Machine-learning estimates, not calculations

{"compound": "P4/mmm FePd(001) deposited on P-3m1 La2O3(0001)", "method": "ML-r2SCAN+rVV10", "remark": "this method failed a lab check: work of separation", "work of separation [J m-2]": 1.78}
{"compound": "P63/mmc La(0001) on R-3 CrBr3(0001)", "method": "ML-r2SCAN+rVV10", "remark": "this method failed a lab check: work of separation", "work of separation [J m-2]": 0.78}
{"compound": "orthorhombic perovskite-structured YAlO3(010)/In(101) interface", "method": "ML-r2SCAN+rVV10", "remark": "this method failed a lab check: a work of adhesion's change between two substrates", "work of separation [J m-2]": 1.37}
{"compound": "fluorite-structured CeO2(110)/Ir(001) interface", "method": "ML-r2SCAN+rVV10", "remark": "this method failed a lab check: a work of adhesion's change between two substrates", "work of separation [J m-2]": 2.07}
{"compound": "Fm-3m Rh2P(110) on R-3m PtTe(0001)", "method": "ML-r2SCAN+rVV10", "work of separation [J m-2]": 1.47}
{"compound": "rhenium trioxide-structured ReO3(110)/NiAl(110) interface", "method": "ML-r2SCAN+rVV10", "remark": "this method has passed no lab check, and failed one on pairs that react", "work of separation [J m-2]": 1.22}
{"compound": "Immm Ti3B4(001) deposited on P4/mbm Hf3Si2(100)", "method": "ML-r2SCAN+rVV10", "work of separation [J m-2]": 3.6}
{"compound": "Ta-terminated TaN(10−11) (tungsten carbide type)/Mg(0001) interface", "method": "ML-r2SCAN+rVV10", "remark": "this method has passed no lab check, and failed one on pairs that react", "work of separation [J m-2]": 2.61}
{"compound": "Pm-3m HfRu(111) deposited on P6/mmm VB2(10-12)", "method": "ML-r2SCAN+rVV10", "work of separation [J m-2]": 4.45}
{"compound": "P63/mmc Zr(10-10) deposited on C2/m Nb2Se(001)", "method": "ML-r2SCAN+rVV10", "work of separation [J m-2]": 2.41}
{"compound": "I4/m Ga2Te5(101) deposited on I-42d CuGaSe2(110)", "method": "ML-r2SCAN+rVV10", "work of separation [J m-2]": 0.72}
{"compound": "P-31m SrSb2O6(10-11) deposited on Cmc21 Y3GaO6(110)", "method": "ML-r2SCAN+rVV10", "work of separation [J m-2]": 1.35}